Estimated by a model fitted to DFT

Formula & Space group & System & Theory & Remark & Result \\
\hline
sinoite (Si2N2O) & - & complex formed by a substitutional Ca impurity at the Si site and the Cr interstitial & surrogate HSE06 hybrid DFT & shallow levels aren't counted & E(0/1-) - E_VBM 2.63 eV \\
hafnium oxide HfO2 & Pca21, No. 29 & complex formed by a substitutional Sc impurity at the Hf site and a substitutional W impurity at the Hf site & estimated HSE06 hybrid DFT & shallow levels aren't counted & E(5-/7-) - E_VBM 5.92 eV \\